Estimates, from a fitted model

Each compound, then its ML-estimated heat of formation [eV/atom]
YSb6: -0.35
TmCl0.25Br0.75O (R-3m, #166): -3.33
lutetium oxysulfate: -3.00
CdAg2Se2O6: -0.84
Pt5O6: -0.45
Zr5Al3.75In0.25: -0.51
DyYP3RhO12: -2.81
KHBr2O2 (Pca2_1, #29): -0.85
palladium monochloride: -0.47
K2CaH4: -0.41
Si2S3: -0.73
Fe1.5Si1.5O4: -2.45
RbCdI3 (Pnma): -1.13
Cd3P: -0.10
Y23Er6: -0.08
CdAsCl7: -0.83